{"compound": "cubic Bi2Ru2O7(100) on cubic Ge(100)", "method": "ML-r²SCAN+rVV10", "remark": "this method failed a lab check", "work of separation [J/m²]": 1.71}